Estimated by a model fitted to DFT

surrogate HSE06 gives cadmium in place of one hafnium atom next to an extra, interstitial copper atom in HfO2 (space group Pca21) (remark: shallow levels aren't counted) a +1/0 charge-state transition energy above the VBM of 1.08 eV.
ML-estimated HSE06 gives the As_Ga-V_N complex in wurtzite GaN (space group P63mc) (remark: shallow levels aren't counted) a ε(+2/+1) referenced to the valence band edge of 1.53 eV.